At the ML model of the study of adsorption in HSE06+D4 (starting from r2SCAN's structures) level, the Al1 O1 Sc3 (100) surface in Pm-3m shows an adsorption energy of NH3 by HSE06+D4 of -1.31 eV.
At the ML-RPBE level, the Cu1 Pt1 Ti1 (112) surface in I4mm shows an adsorption energy of H by RPBE of -0.38 eV.
At the ML model of the study of adsorption in HSE06+D4 (starting from r2SCAN's structures) level, the La3 N2 (0001) surface in R-3 shows an adsorption energy of O by HSE06+D4 of -3.12 eV.
According to ML-RPBE, the Au2 Fe1 (001) surface in I4/mmm has an adsorption energy of S by RPBE of -0.10 eV.
According to an ML model of the study of adsorption in HSE06 (starting from r2SCAN+rVV10's structures), the (001) surface of Li2CdGeO2Se2 in C2 has an adsorption energy of S by HSE06 of 0.58 eV.
At the ML-DFT (r2SCAN) level, the Co10 Mo12 Os9 Si20 W3 (112) surface in P4/nmm shows an adsorption energy of H by r2SCAN of -0.90 eV.
At the ML-BEEF-vdW, on RPBE's structures level, the Ni1 Te1 (02-21) surface in R-3m shows an adsorption energy of OOH by BEEF-vdW of 4.18 eV.
According to ML-RPBE, the Ge1 Mg1 Sn1 Ti1 (321) surface in Im-3m has an adsorption energy of CO by RPBE of -1.03 eV.
According to ML-DFT (r2SCAN), the (102) surface of YIr4Sn6 in I-42m has an adsorption energy of Cl by r2SCAN of -1.89 eV.
According to ML-RPBE, the Mn1 N16 Sc7 (10-10) surface in P-6m2 has an adsorption energy of O by RPBE of -0.11 eV.
At the ML-RPBE level, the Au2 La3 Ni3 Pd1 (101) surface in Pnma shows an adsorption energy of CO by RPBE of -1.76 eV.
According to ML-RPBE, the Sc5 Se1 Te4 (001) surface in I4/m has an adsorption energy of OOH by RPBE of 2.46 eV.
At the ML-RPBE level, the (001) surface of NiPd3Ge3As in Pm shows an adsorption energy of H by RPBE of 0.05 eV.
According to ML-DFT (r2SCAN), the Ba1 Pt2 Sr1 (20-21) surface in P-6m2 has an adsorption energy of OOH by r2SCAN of 1.60 eV.
At the ML-RPBE level, the In2 O24 Pd4 Rb3 Rh6 (011) surface in Cmme shows an adsorption energy of O by RPBE of 2.32 eV.
At the ML model of the study of adsorption in HSE06 (starting from r2SCAN's structures) level, the (100) surface of Mg5Te4Se in I-4m2 shows an adsorption energy of CO by HSE06 of -0.35 eV.
According to ML-DFT (r2SCAN), the Mn9 O10 (11-2) surface in P-1 has an adsorption energy of S by r2SCAN of -0.49 eV.
According to ML-RPBE, the (123) surface of Sc2TiN3 in Immm has an adsorption energy of O by RPBE of 0.04 eV.
At the ML-RPBE level, the (100) surface of BeB2C2 in I-42d shows an adsorption energy of H by RPBE of -0.63 eV.
According to ML-DFT (r2SCAN), the Bi8 Pd3 Sr4 (111) surface in P-4m2 has an adsorption energy of CO by r2SCAN of -0.90 eV.
According to ML-RPBE, the Ge4 Mn1 Ni3 Y2 (112) surface in P-4m2 has an adsorption energy of C by RPBE of 2.70 eV.
At the ML-RPBE level, the Ge1 Hf1 Zr2 (210) surface in P4<sub>2</sub>/n shows an adsorption energy of O by RPBE of -3.18 eV.
According to an ML model of the study of adsorption in HSE06+D4 (starting from r2SCAN's structures), the Al8 Eu2 Hf1 Y3 (301) surface in I4<sub>1</sub>/amd has an adsorption energy of H2O by HSE06+D4 of -1.08 eV.
According to ML-RPBE, the N5 O4 Ta1 Ti1 Zn7 (010) surface in Cc has an adsorption energy of CO by RPBE of -0.91 eV.